ML-r2SCAN meta-GGA gives PbAu$_{2}$W$_{2}$O$_{9}$ (Cmc2$_{1}$) a largest effective transverse piezoelectric coefficient of a clamped film of 1.16 C m⁻².
ML-r2SCAN+U and HSE06 predicts that GaV(Nb$_{2}$O$_{7}$)$_{2}$ (P1) has a largest effective transverse piezoelectric coefficient of a clamped film of 1.71 C m⁻².
ML-r2SCAN+rVV10 and r2SCAN predicts that Ge$_{2}$H$_{2}$O$_{4}$Sn (P2$_{1}$2$_{1}$2$_{1}$) has a largest effective transverse piezoelectric coefficient of a clamped film of 0.221 C m⁻².
ML-r2SCAN+U and HSE06 gives Fe$_{4}$OF$_{11}$ (P1) a largest effective transverse piezoelectric coefficient of a clamped film of 0.249 C m⁻².
ML-r2SCAN meta-GGA predicts that Be$_{2}$Si$_{2}$AsP$_{3}$ (C2) has a largest effective transverse piezoelectric coefficient of a clamped film of 0.174 C m⁻².
ML-r2SCAN+rVV10 and r2SCAN gives Mg$_{5}$Te$_{4}$S (P31m) a largest effective transverse piezoelectric coefficient of a clamped film of 0.303 C m⁻².
ML-r2SCAN meta-GGA gives K$_{3}$Pa$_{3}$O$_{6}$(BO$_{3}$)$_{2}$ (P31m) a largest effective transverse piezoelectric coefficient of a clamped film of 0.49 C m⁻².
ML-r2SCAN meta-GGA gives Ca4Ga6O13 (I-43m) a largest effective transverse piezoelectric coefficient of a clamped film of 0.37 C m⁻².